These calculated values have been blurred a little, so none is exact.

If approximate HSE06 is used for vacancy-assisted diffusion of substitutional Hf on Y sites in rhombohedral YOF (q = -2), the resulting top of the highest hop in which the guest moves is about 2.46 eV.
The value we adopt for the approximate HSE06 energy relative to the main interface site (in place of Ga, in the interior of GaAs) of Sc_Ga or Sc_In at the In0.25Ga0.75As/GaAs(001) interface (1.56×10¹⁴ per cm²) is about 0.26 eV.
The migration barrier (in all three dimensions) for Ga migration by the interstitial mechanism in SiGe (F-43m, ordered zinc-blende, charge +1), according to approximate HSE06, is 1.2 eV.
Property: unrelaxed work of separation; system: monolayer TiS3 on ZrSiTe; approximate r²SCAN+rVV10 value: 0.16 J/m².
The table lists the approximate r2SCAN lowest energy found relative to the nearest pair (charge -1, 4.52 Å apart) for a defect pair of a substitutional Al dopant and a substitutional C dopant (AlSi–CSi) in diamond cubic Si as 0.8 eV.
We report the approximate HSE06 binding energy (positive if they attract) (between neutral defects) for Si on Al's site next to a vacancy of O in rhombohedral LaAlO3 (R-3c) as about -0.21 eV.
Q: What is the approximate HSE06 binding energy (positive if they attract) (between neutral defects) for Hf on In's site next to interstitial H in bixbyite In2O3 (Ia-3)? A: -0.5 eV.
For the work of separation for FeB-type ZrGe(110) deposited on cubic LiBr(100) (remark: this method failed a lab check: work of separation), the approximate r²SCAN+rVV10 value is 0.2 J/m².
Modelling vacancy-assisted diffusion of substitutional Bi on Ge sites in diamond-cubic Ge (q = -2, unpaired electrons: 1) (remark: At the lowest form or the saddle a carrier is only weakly bound, and spreads over much of the supercell; The program warned of excitonic_instability at the lowest form or on the highest hop, so an electronic state may not be the lowest) with approximate r2SCAN, one finds that the top of the highest hop in which the guest moves is about 0.02 eV.
The value we adopt for the approximate r2SCAN binding energy (positive if they attract) (Nb_Hf(-1) + O_i(-2) → Nb_Hf–O_i(-3)) of a defect pair of Nb substituting for Hf and a native O interstitial (Nb(Hf)–O(i)) in monoclinic HfO2 (P2_1/c, No. 14) (remark: the host may rearrange around Nb_Hf–O_i(-3)) is -0.2 eV.
The approximate r²SCAN+rVV10 number for the work of separation of Pm-3m YPd3(111) on I4/mmm In(101) is 2.25 J/m².
For a WSe2/SbI3 heterobilayer (remark: this method failed a lab check: barrier for holes), the hole barrier from the lower sheet into the upper expected from approximate r²SCAN+rVV10 with HSE06 band edges is about -1.9 eV.
The table lists the approximate HSE06 shift of the band offsets (GaP less Si) for Ge in place of Si at the interface of GaP on Si(001) (1.69×10¹⁴ per cm²) as about -0.03 eV.
The approximate HSE06 functional places the partition energy (inside In0.5Ga0.5As less inside InP) for Se_As or Se_P at the In0.5Ga0.5As/InP(001) interface (1.43×10¹⁴ per cm²) at 0.04 eV.
[approximate r2SCAN] The segregation energy per defect for a Σ5(310) grain boundary in Cu with Si for its tight atom is about -0.32 eV.
For a Σ5(210) grain boundary in rhodium with silicon atoms occupying interstices 1 and 2, we find the approximate r²SCAN (Ansatz, on a learned potential's structure, mesh ang: 32) segregation energy per defect to be -0.76 eV.
Result for vacancy-assisted diffusion of substitutional Cu on Ru sites in hcp Ru, approximate r2SCAN level, top of the highest hop in which the guest moves: about 1.54 eV.
Next is P4/nmm WO3(001) on Fd-3m Si(100), where approximate r²SCAN+rVV10 with HSE06 band edges puts the valence offset (film less substrate) at -1.9 eV.
